# ML estimates for known or invented materials (not first-principles results)

[ML-GGA-PBEsol] GaHfCu2 (space group P63/mmc), (10-10)-oriented surface: work function = 4.75 eV
[ML-HSE06+D3] Mo2NbO8I (space group Cc): formation energy = -1.99 eV/atom